These calculated values have been blurred a little, so none is exact

crystal	system	method	remark	result
α-Al2O3	Ga substituting for Al paired with substitutional Mg on the Al sublattice	approximate HSE06	some electrons of Ga_Al–Mg_Al(-3) may be the host's own; some electrons of Ga_Al(-2) may be the host's own	association energy for Ga_Al(-2) + Mg_Al(-1) → Ga_Al–Mg_Al(-3) -0.87 eV
rhombohedral LaAlO3	Mg interstitial carrying total charge +2	approximate r2SCAN	2 of the search's elastic bands or relaxations gave no result, which could hide a lower path	migration barrier (in all three dimensions) 0.64 eV
wurtzite ZnO	Li on Zn's site next to S on O's site	approximate HSE06	-	transition level above valence band (+1/-1) 0.87 eV
polar orthorhombic HfO2	Mg on Hf's site next to Y on Hf's site	approximate HSE06	the host may rearrange around Mg_Hf(+1)	binding energy associated with Mg_Hf(+1) + Y_Hf(-1) → Mg_Hf–Y_Hf(0) 0.96 eV